Task: estimate the ML-r²SCAN result for the (001) facet of YAgTiS$_4$ [Imma] (from the bulk band edges).
Answer: electron affinity 5.24 eV

Q: What does ML-r2SCAN+U give for the (100) facet of Be$_4$MnO$_5$ [Pmn2$_1$] (from the bulk band edges)?
A: The electron affinity is 0.76 eV.

Task: estimate the ML-r2SCAN+rVV10 result for the (101) facet of Cd$_3$Cu$_2$Si$_3$Sn$_4$Se$_{12}$ [I-42m] (from the bulk band edges).
Answer: electron affinity 4.16 eV

Q: What does ML-HSE give for the (111) facet of FrAsTeO$_5$ [P-1] (from the bulk band edges)?
A: The electron affinity is 1.90 eV.

Task: estimate the ML-r²SCAN result for the (10-11) surface of Ca2Zn2Sb2O [P63/mmc] (from the bulk band edges).
Answer: electron affinity 2.73 eV

Task: estimate the ML-r2SCAN+rVV10 result for the (001) facet of BiYS$_3$ [P2$_1$/m] (from the bulk band edges).
Answer: electron affinity 4.42 eV

Task: estimate the ML-HSE result for the (11-1) surface of LaTiF7 [P21/c] (from the bulk band edges).
Answer: electron affinity 4.47 eV

Q: What does ML-HSE give for the (100) facet of zinc fluoride [P4$_2$/mnm] (from the bulk band edges)?
A: The electron affinity is 4.30 eV.

Task: estimate the ML-r2SCAN+rVV10 result for the (01-18) facet of ordered Ga$_{0.5}$Al$_{0.5}$Te$_{0.5}$S$_{0.5}$ [R3m] (from the bulk band edges).
Answer: electron affinity 4.07 eV

Q: What does ML-r²SCAN give for the (011) surface of KLi2BO3 [Pnma] (from the bulk band edges)?
A: The electron affinity is -0.74 eV.

Task: estimate the ML-r²SCAN result for the (010) facet of SrLi$_6$Be$_2$B$_4$O$_{12}$ [P-1] (from the bulk band edges).
Answer: electron affinity 0.19 eV

Task: estimate the ML-HSE result for the (001) surface of BiBO3 [P21/m] (from the bulk band edges).
Answer: electron affinity 2.06 eV

Q: What does ML-HSE give for the (20-1) surface of Al2SbN3 [C2/c] (from the bulk band edges)?
A: The electron affinity is 2.93 eV.

Task: estimate the ML-r²SCAN result for the (30-1) surface of Ta2Te5 [C2/m] (from the bulk band edges).
Answer: electron affinity 4.68 eV

Q: What does ML-HSE give for the (10-1) facet of Er(OH)$_2$F [P2$_1$/m] (from the bulk band edges) (remark: 4f levels left out)?
A: The electron affinity is 0.56 eV.

Task: estimate the ML-r2SCAN+rVV10 result for the (11-20) facet of cadmium sulphide [P6$_3$mc] (from the bulk band edges).
Answer: electron affinity 4.71 eV